tetragonal magnesium scandium oxide (MgSc2O4) (I4_1/a) was studied in ML-r²SCAN+U, where its effective hole mass equals 2.80 mₑ. Within ML-DFT (r2SCAN), monoclinic Ba4Si2O7F2 (P2_1/c) is found to have an effective hole mass of 11.1 mₑ. Within ML-DFT (r2SCAN), tetragonal sodium erbium fluoride (NaErF4) (I4_1/amd) is found to have an effective hole mass of 4.8 mₑ. orthorhombic Nd4SeS3O12F4 (Pnma) was studied in ML-DFT (r2SCAN), where its effective hole mass equals 8.7 mₑ. Ti4V2Se9 (Cc) was studied in ML-r²SCAN+U, where its effective hole mass equals 2.43 mₑ. monoclinic calcium cobalt nitride (Ca9Co2N8) (C2/m) was studied in ML-DFT (r2SCAN), where its effective hole mass equals 5.0 mₑ. orthorhombic SrB2O4 (Pccn) was studied in ML-DFT (r2SCAN), where its effective hole mass equals 3.8 mₑ. Within ML-r²SCAN+U+rVV10, Ga2RhF6 (C2/m) is found to have an effective hole mass of 2.28 mₑ. C10H11FO4Mo (P21) was studied in ML-r²SCAN+rVV10, where its effective hole mass equals 16.2 mₑ. Within ML-DFT (r2SCAN), triclinic Mg4As2O9 (P-1) is found to have an effective hole mass of 8.4 mₑ. Within ML-r²SCAN+rVV10, averaged at 300 K, monoclinic CdZnInOCl5 (Pc) is found to have an average hole effective mass of 5.2 mₑ. Within ML-DFT (r2SCAN), monoclinic sodium copper oxide (NaCu2O4) (P2/c) is found to have an effective hole mass of 5.6 mₑ. Within ML-DFT (r2SCAN), rhombohedral ordered Mg2Ge0.5Si0.5 (R-3m) is found to have an effective hole mass of 0.38 mₑ. Cs2PtS2 (Immm) was studied in ML-DFT (r2SCAN), where its effective hole mass equals 1.36 mₑ. Within ML-r²SCAN+rVV10, triclinic KC4O3SF9 (P-1) is found to have an effective hole mass of 14.9 mₑ. Within ML-DFT (r2SCAN), Lu2InAgO5 (P-1) is found to have an effective hole mass of 2.16 mₑ. CoHPO3·H2O (Pca21) was studied in ML-r²SCAN+U, where its effective hole mass equals 10.1 mₑ. orthorhombic sodium manganese oxide (Na3MnO4) (Pmn2_1) was studied in ML-r²SCAN+U, where its effective hole mass equals 7.7 mₑ. tetragonal Nb4Se9I4 (P4/nmm) was studied in ML-r²SCAN+rVV10, where its effective hole mass equals 3.21 mₑ. trigonal rubidium lanthanum antimonide (Rb3LaSb2) (P-3m1) was studied in ML-DFT (r2SCAN), where its effective hole mass equals 0.90 mₑ. monoclinic Ca16I14CoSb8 (P2_1/c) was studied in ML-r²SCAN+rVV10, where its effective hole mass equals 1.57 mₑ. TlScEuCl6 (P3m1) was studied in ML-r²SCAN+rVV10, where its effective hole mass equals 48 mₑ. Within ML-DFT (r2SCAN), monoclinic Na3Mg2AsO6 (C2/m) is found to have an effective hole mass of 4.9 mₑ. Within ML-DFT (r2SCAN), cubic Y27AsN26 (Fm-3m) is found to have an effective hole mass of 0.52 mₑ. Within ML-HSE06 with spin-orbit coupling where it matters, averaged at 300 K, over all directions, Cu4HgGe2S7 (Cc) is found to have a ⟨mh*⟩ (HSE06) of 0.87 mₑ. Within ML-r²SCAN+rVV10, In4Sn4Au2Se13 (P-1) is found to have an effective hole mass of 1.22 mₑ. Within ML-DFT (r2SCAN), RaPtH6 (R-3m) is found to have an effective hole mass of 0.92 mₑ. Within ML-r²SCAN+rVV10, orthorhombic C8H6N2O4 (C222_1) is found to have an effective hole mass of 4.6 mₑ. Within ML-DFT (r2SCAN), monoclinic MnUO2(SO4)(OH)·H2O (P2_1/c) is found to have an effective hole mass of 12.2 mₑ. Within ML-DFT (r2SCAN), monoclinic BiSrS2Cl (C2/m) is found to have an effective hole mass of 2.26 mₑ. orthorhombic rubidium cobalt rhodium sulfide (Rb2Co2RhS4) (Fmmm) was studied in ML-DFT (r2SCAN), where its effective hole mass equals 3.9 mₑ. tetragonal CsRbTl2Ag2Sn6O9 (P4/nmm) was studied in ML-HSE06 with spin-orbit coupling where it matters, averaged at 300 K, over all directions, where its ⟨mh*⟩ (HSE06) equals 0.61 mₑ.